Output of a DFT surrogate for known or invented materials

crystal & space group & system & method & remark & result \\
\hline
CsMg3CrBiClO8 & P1 & - & ML-r2SCAN+rVV10 & - & lattice contribution to the thermal conductivity at 300 K (directional average, single isotope per element, r2SCAN + BTE) 2.27 W/m-K \\
K$_{6}$O$_{30}$Rb$_{4}$Sn$_{5}$Tb$_{4}$Tl$_{6}$ & P-1 & - & ML-r2SCAN meta-GGA & - & hole mass 4.0 m_e \\
Au$_{3}$Te$_{3}$Y & R-3 & (0001) surface plane, from the bulk band edges & ML-HSE06 hybrid DFT & - & ionization potential (IP) 5.17 eV \\
B$_{6}$Ir$_{6}$La$_{3}$Pt$_{6}$Si$_{4}$ & Fddd & - & ML-r2SCAN meta-GGA & - & formation energy -0.86 eV per atom \\
As$_{2}$Ga$_{5}$PS$_{3}$ & Pmm2 & - & ML-HSE06 hybrid DFT & - & estimated energy gap 1.96 eV \\
MgN$_{4}$P$_{2}$ & R-3 & - & ML-HSE06 hybrid DFT & - & ion-clamped dielectric constant 3.84 \\
AlHf$_{3}$P$_{4}$ & Pmmm & - & ML-r2SCAN meta-GGA & - & estimated energy gap 0.00 eV \\
CsCl-type TmTl(111) on a rhombohedral MgCN$_{2}$(01-12) substrate & - & - & ML-r2SCAN+rVV10 with HSE06 band edges & this method failed a lab check; 4f levels left out & n-type barrier height 1.29 eV \\
Ca$_{2}$F$_{14}$Ga$_{2}$InNb & P2/m & - & ML-r2SCAN meta-GGA & - & hole mass 4.9 m_e \\
Hf3Nb4V3O10 & C2/m & (111) surface & ML-r2SCAN meta-GGA & - & E$_{surf}$ 1.66 J/m^2 \\
Rh & Fm-3m & Ir at infinite dilution & ML-r2SCAN meta-GGA & - & E$_{sol}$ relative to the pure solute element -0.02 eV \\
non-crystalline (SiO$_{2}$)$_{0.616}$(P$_{2}$O$_{5}$)$_{0.163}$(TiO$_{2}$)$_{0.221}$ & - & - & ML-r2SCAN+rVV10 & a learned potential made the glass & elastic modulus 62 GPa \\
Si & Im-3m & W at infinite dilution & ML-r2SCAN meta-GGA & - & E$_{sol}$ relative to the pure solute element 1.64 eV \\
fcc Pd(100) on a cubic PtP$_{2}$(100) substrate & - & - & ML-r2SCAN+rVV10 with HSE06 band edges & this method failed a lab check & n-type barrier height 1.07 eV \\
K$_{3}$LiO$_{4}$Pt & C2/c & - & ML-r2SCAN meta-GGA & - & hole mass 12.1 m_e \\
amorphous Y60Si27Ti13 oxide & - & - & ML-r2SCAN meta-GGA & a learned potential made the glass & formation energy -3.47 eV per atom \\
tetragonal LaCuOS(102) deposited on hexagonal MoTe$_{2}$(0001) & - & - & ML-r2SCAN+rVV10 & this method failed a lab check & W$_{sep}$ 0.50 J/m^2 \\
KV3O8 & Pc & - & ML-r2SCAN+U & - & formation energy -2.35 eV per atom \\
FeGa in contact with a-HfO$_{2}$ & - & - & ML-r2SCAN meta-GGA & a learned potential made the glass & unrelaxed work of adhesion 0.89 J/m^2 \\
Bi$_{5}$Lu$_{2}$O$_{15}$Sc$_{3}$ & P-1 & - & ML-GW (G0W0 from r2SCAN) & - & estimated energy gap 4.07 eV \\
AuHfNpS$_{3}$Se$_{2}$Tl & C2/c & paired Au-on-Tl and Tl-on-Au antisites, charge: 0 & ML-r2SCAN+rVV10 & - & energy cost of swapping two nearby atoms 1.48 eV \\
Br$_{6}$Cs$_{2}$MoTl & Fm-3m & - & ML-HSE06 hybrid DFT & - & estimated energy gap 3.16 eV \\
Ba$_{3}$Cu$_{5}$Sr$_{2}$Zn$_{10}$ & R3m & - & ML-DFT (PBEsol) & - & formation energy -0.15 eV per atom \\
cubic Si(110) covered by orthorhombic Ba$_{3}$P$_{4}$(010), coincidence cell 2 & - & - & ML-r2SCAN+rVV10 with HSE06 band edges & - & barrier height for holes going from Ba$_{3}$P$_{4}$ to Si -0.07 eV \\